Properties predicted by machine learning for known or invented materials

We ran ML-DD-RSH-CAM with spin-orbit coupling on Ga2SeS2 (space group R-3) and found that its predicted bandgap is 3.37 eV.
We ran ML-r²SCAN on AgFe3Ga4La6Nb2 (space group Pmmm, orthorhombic) and found that its bulk modulus B_0 is 61 GPa.
We ran ML-r²SCAN+rVV10 on cubic ytterbium(111)/cubic Laves phase NdMg2(110) (remark: this method failed a lab check) and found that its work of separation is 1.62 J/m2.
When orthorhombic calcium stannate (010)/cubic titanium nitride (100) is calculated with ML-r²SCAN+rVV10 (remark: this method failed a lab check), the work of separation is 2.95 J/m2.
We ran ML-r²SCAN with HSE06 band edges on a cobalt disilicide contact to 4H-SiC(0001) (remark: this method failed a lab check) and found that its Schottky barrier Φ_n is 1.28 eV.
When the AlTa (021) surface (space group Cmcm, orthorhombic) is calculated with ML-r²SCAN, the work function is 4.57 eV.
We ran ML-r²SCAN+U on a learned potential's paths on Mn vacancy (Vac_Mn) diffusion in Mn2O7Tc2Te (space group C2/c, monoclinic) (ion charge: 3, path: the easiest) and found that its E_m is 1.19 eV.
We ran ML-r²SCAN on In5Nb6Ru9Sn10 (space group P4/mmm, tetragonal) and found that its predicted bandgap is 0.00 eV.
We ran ML-r²SCAN+rVV10 with HSE06 band edges on zircon-type zirconium silicate (110) deposited on tetragonal SrCu2O2(100) and found that its valence band offset ΔE_v (positive if lower in SrCu2O2) is -3.46 eV.
When a monoclinic tantalum diarsenide (100)/cubic gallium arsenide (100) Schottky contact is calculated with ML-r²SCAN+rVV10 with HSE06 band edges (remark: this method failed a lab check), the Schottky barrier Φ_n is 0.95 eV.
We ran ML-r²SCAN+rVV10 with HSE06 band edges on a face-centered cubic platinum(110)/tetragonal Ba2ZnN2(001) Schottky contact (remark: this method failed a lab check) and found that its Schottky barrier Φ_n is 0.57 eV.
When the (Y_La + La_Y) defect complex in Cr4La3O16Y (space group P-4m2, tetragonal) (charge: 0) is calculated with ML-r²SCAN, the defect formation energy E_form of a closely spaced antisite pair is 0.10 eV.
We ran ML-RPBE on the Au13Ir9RhSb16Ti (102) surface (space group P2/m, monoclinic) and found that its sulfur adsorption energy calculated with the RPBE functional is -0.80 eV.
When non-crystalline TiHfBaOxNy (Ti:Hf:Ba = 48:47:5, O:N = 50:50) is calculated with ML-r²SCAN+rVV10 (remark: a learned potential made the glass), the formation energy is -2.56 eV/atom.
We ran ML-r²SCAN on Y5RhAu2 (space group Pbam) and found that its predicted bandgap is 0.00 eV.
When rhombohedral Ti5Al2C3(0001)/cubic calcium selenide (100), fit 2 is calculated with ML-r²SCAN+rVV10 (remark: this method failed a lab check), the work of separation is 1.30 J/m2.
When the TiVTe4 bilayer is calculated with ML-r²SCAN+rVV10 (remark: this method failed a lab check), the work of separation is 0.362 J/m2.
When AlIn2N3 (space group Cmc2_1, orthorhombic) is calculated with ML-r²SCANh (remark: without LO-TO splitting), the top zone-centre optical mode is 716 1/cm.
We ran ML-r²SCAN on the Ga3In2Pd6 (2-1-12) surface (space group P-31m, trigonal) and found that its work function is 4.48 eV.
We ran ML-r²SCAN with HSE06 band edges on an Au3Cu contact to germanium(111) (remark: this method failed a lab check) and found that its Schottky barrier Φ_n is 0.69 eV.
We ran ML-r²SCAN on amorphous Hf58Al23Zr11La8 oxynitride with 12% N (remark: a learned potential made the glass) and found that its static relative permittivity ε_r is 19.1.
We ran ML-r²SCAN+rVV10 on CrF2O4Sn (space group C2/m, monoclinic) and found that its predicted bandgap is 2.43 eV.
When Bi3Pt2Sr3 (space group Cmcm, orthorhombic) is calculated with ML-r²SCAN+rVV10, the E_f is -0.88 eV/atom.
When the (Ir_Ta + Ta_Ir) defect complex in Ir3Ta (space group Pm-3m, cubic) (charge: 0) is calculated with ML-r²SCAN, the defect formation energy E_form of a closely spaced antisite pair is 4.13 eV.
We ran ML-r²SCAN with hybrid band edges on 1L-MoS2 with a Zr0.9Be0.1O1.9 overlayer (remark: a learned potential made the glass; this method failed a lab check) and found that its ΔE_c (Zr0.9Be0.1O1.9 minus MoS2) is 1.93 eV.
When a Ni substitutional on Na (NiNa) in CdMgNa2P2 (space group P3m1, trigonal) is calculated with ML-HSE06 (remark: further charges may be stable), the ε(0/+1) − E_v is 0.53 eV.
When Br2CMg2N2 (space group C2/m, monoclinic) is calculated with ML-HSE06, the predicted bandgap is 5.30 eV.
When a S substitutional on Sb (SSb) in DyO6SbSn (space group P312, trigonal) is calculated with ML-r²SCAN+rVV10 with HSE06 band edges (remark: further charges may be stable; 4f levels left out), the ε(0/+1) − E_v is 3.42 eV.
When La2Mg2SnY (space group R-3, rhombohedral) is calculated with ML-r²SCAN, the shear modulus of elasticity is 23.7 GPa.
When Ca3Pt2Sb2Sc5 (space group P-3m1, trigonal) is calculated with ML-HSE06, the predicted bandgap is 0.00 eV.
We ran an ML model of a learned potential on non-crystalline SiTaMgOxNy (Si:Ta:Mg = 55:24:21, O:N = 85:15) and found that its mass density is 3.99 g/cm³.
When the (221) surface of Ca4FeTaO8 (space group Cmmm) (from the bulk band edges) is calculated with ML-r²SCAN+U, the ionisation energy is 4.82 eV.